Output of a DFT surrogate for materials that may not exist (not first-principles results).

Q: What does ML-r²SCAN+rVV10 with HSE06 band edges give for the ZnSe(111)A [F4̄3m]/InP(111)B [F4̄3m] interface?
A: The valence band discontinuity ΔEv (positive if higher in ZnSe) is -0.40 eV.

Task: estimate the ML-r²SCAN+rVV10 with HSE06 band edges result for the Ca₂Al₂O₅(010) [Ima2]/Sr₃P₂O₈(0001) [R3̄m] interface.
Answer: valence band discontinuity ΔEv (positive if higher in Ca₂Al₂O₅) 0.66 eV

Task: estimate the ML-r²SCAN+rVV10 with HSE06 band edges result for the As₂Te₃(001) [C2/m]/AlInAs₂(112) [P4̄m2] [zincblende (110)] interface, coincidence cell 2.
Answer: valence band discontinuity ΔEv (positive if higher in As₂Te₃) 0.26 eV

Task: estimate the ML-r²SCAN+rVV10 with HSE06 band edges result for P2/c ScNbO4(110) on F-43m InAs(110), fit 2.
Answer: valence band discontinuity ΔEv (positive if higher in ScNbO₄) -3.34 eV

Q: What does ML-r²SCAN+rVV10 with HSE06 band edges give for P-3m1 BaMg2As2(0001) on Pm-3m LaAlO3(110)?
A: The valence band discontinuity ΔEv (positive if higher in BaMg₂As₂) is 3.40 eV.

Q: What does ML-r²SCAN+rVV10 with HSE06 band edges give for P21/m HfS3(001) on C2/c BiVO4(010)?
A: The valence band discontinuity ΔEv (positive if higher in HfS₃) is 1.10 eV.

Q: What does ML-r²SCAN+rVV10 with HSE06 band edges give for the MgMoN₂(101̄0) [P6₃/mmc]/InSe(0001) [P6̄m2] interface?
A: The valence band discontinuity ΔEv (positive if higher in MgMoN₂) is 1.39 eV.

Task: estimate the ML-r²SCAN+rVV10 with HSE06 band edges result for the MgF₂(101) [P4₂/mnm]/In₂Si₂S₇(110) [C2/m] interface.
Answer: valence band discontinuity ΔEv (positive if higher in MgF₂) -3.95 eV

Task: estimate the ML-r²SCAN+rVV10 with HSE06 band edges result for Cmc21 K2Se3(110) on Fm-3m GeTe(100).
Answer: valence band discontinuity ΔEv (positive if higher in K₂Se₃) -1.23 eV

Q: What does ML-r²SCAN+rVV10 with HSE06 band edges give for F-43m ZnS(111)A on Fddd Sc2Se3(001)?
A: The valence band discontinuity ΔEv (positive if higher in ZnS) is -0.82 eV.

Q: What does ML-r²SCAN+rVV10 with HSE06 band edges give for F-43m BP(110) on Pnma CaH2(011)?
A: The valence band discontinuity ΔEv (positive if higher in BP) is 1.88 eV.

Q: What does ML-r²SCAN+rVV10 with HSE06 band edges give for the CuCl(110) [F4̄3m]/HfO₂(100) [Pca2₁] interface?
A: The valence band discontinuity ΔEv (positive if higher in CuCl) is 3.12 eV.

Q: What does ML-r²SCAN+rVV10 with HSE06 band edges give for R-3m RbDyS2(10-14) on R3m MoS2(0001), fit 2 (remark: 4f levels left out)?
A: The valence band discontinuity ΔEv (positive if higher in RbDyS₂) is 0.25 eV.

Q: What does ML-r²SCAN+rVV10 with HSE06 band edges give for the Cd₂GeAs₄(100) [Pnma]/CaF₂(111) [Fm3̄m] interface?
A: The valence band discontinuity ΔEv (positive if higher in Cd₂GeAs₄) is 5.06 eV.

Task: estimate the ML-r²SCAN+rVV10 with HSE06 band edges result for the GeO₂(110) [P4₂/mnm]/Bi₂Se₃(0001) [R3̄m] interface.
Answer: valence band discontinuity ΔEv (positive if higher in GeO₂) -3.33 eV

Q: What does ML-r²SCAN+rVV10 with HSE06 band edges give for F-43m CdSe(100) on Fm-3m PbS(100)?
A: The valence band discontinuity ΔEv (positive if higher in CdSe) is -0.79 eV.

Q: What does ML-r²SCAN+rVV10 with HSE06 band edges give for Fm-3m HfO2(110) on Pna21 CdP2(100)?
A: The valence band discontinuity ΔEv (positive if higher in HfO₂) is -2.51 eV.

Q: What does ML-r²SCAN+rVV10 with HSE06 band edges give for the Er₂O₂Se(0001) [P3̄m1]/K₃Sb(0001) [P6₃/mmc] interface (remark: 4f levels left out)?
A: The valence band discontinuity ΔEv (positive if higher in Er₂O₂Se) is -1.81 eV.

Q: What does ML-r²SCAN+rVV10 with HSE06 band edges give for I-42d CdGeAs2(110) on I4/mcm KN3(112)?
A: The valence band discontinuity ΔEv (positive if higher in CdGeAs₂) is 2.42 eV.

Task: estimate the ML-r²SCAN+rVV10 with HSE06 band edges result for the AgInSe₂(110) [I4̄2d]/BaSnO₃(100) [Pm3̄m] interface.
Answer: valence band discontinuity ΔEv (positive if higher in AgInSe₂) 2.17 eV

Task: estimate the ML-r²SCAN+rVV10 with HSE06 band edges result for the MnF₂(100) [P4₂/mnm]/Li₃As(101̄0) [P6₃/mmc] interface.
Answer: valence band discontinuity ΔEv (positive if higher in MnF₂) -2.71 eV

Q: What does ML-r²SCAN+rVV10 with HSE06 band edges give for the GaF₃(011̄2) [R3̄c]/AlN(112̄0) [P6₃mc] interface?
A: The valence band discontinuity ΔEv (positive if higher in GaF₃) is -3.35 eV.

Q: What does ML-r²SCAN+rVV10 with HSE06 band edges give for Pnma LaYO3(001) on Fd-3m Ag2MoO4(110)?
A: The valence band discontinuity ΔEv (positive if higher in LaYO₃) is -0.18 eV.

Q: What does ML-r²SCAN+rVV10 with HSE06 band edges give for Pm-3m RbAu(100) on P21/m V2O5(001)?
A: The valence band discontinuity ΔEv (positive if higher in RbAu) is 2.35 eV.

Q: What does ML-r²SCAN+rVV10 with HSE06 band edges give for the SnO₂(100) [P4₂/mnm]/RbNdO₂(0001) [R3̄m] interface (remark: 4f levels left out)?
A: The valence band discontinuity ΔEv (positive if higher in SnO₂) is -2.67 eV.

Task: estimate the ML-r²SCAN+rVV10 with HSE06 band edges result for the GeO₂(100) [P4₂/mnm]/MoS₂(0001) [P6₃/mmc] interface.
Answer: valence band discontinuity ΔEv (positive if higher in GeO₂) -3.54 eV

Task: estimate the ML-r²SCAN+rVV10 with HSE06 band edges result for the ZrO₂(110) [P2₁/c]/OsAs₂(101) [Pnnm] interface.
Answer: valence band discontinuity ΔEv (positive if higher in ZrO₂) -3.00 eV

Q: What does ML-r²SCAN+rVV10 with HSE06 band edges give for the LaSeF(0001) [P6₃/mmc]/GaAs(110) [F4̄3m] interface?
A: The valence band discontinuity ΔEv (positive if higher in LaSeF) is -0.85 eV.

Q: What does ML-r²SCAN+rVV10 with HSE06 band edges give for I-42d SiO2(101) on P-421m AgYTe2(100)?
A: The valence band discontinuity ΔEv (positive if higher in SiO₂) is -4.49 eV.

Q: What does ML-r²SCAN+rVV10 with HSE06 band edges give for the KLaTe₂(0001) [R3̄m]/Y₆WO₁₂(101̄1) [R3̄] interface?
A: The valence band discontinuity ΔEv (positive if higher in KLaTe₂) is 2.72 eV.

Task: estimate the ML-r²SCAN+rVV10 with HSE06 band edges result for Fm-3m BaS(100) on Pnma SnSe(100), fit 2.
Answer: valence band discontinuity ΔEv (positive if higher in BaS) -1.20 eV

Task: estimate the ML-r²SCAN+rVV10 with HSE06 band edges result for the Sr₄P₂O(001) [I4/mmm]/NbO₂(101) [I4₁/a] interface.
Answer: valence band discontinuity ΔEv (positive if higher in Sr₄P₂O) 0.11 eV